Estimates for ideal, clean interfaces

| Crystal | Functional | Work of interfacial separation [J/m²] |
|---|---|---|
| defect chalcopyrite ZnAl2Te4(100) covered by cubic LaP(100) | estimated r²SCAN+rVV10 | 0.43 |
| trigonal MgBr2(0001) covered by monoclinic Gd3BiO3(001) | estimated r²SCAN+rVV10 | 0.38 |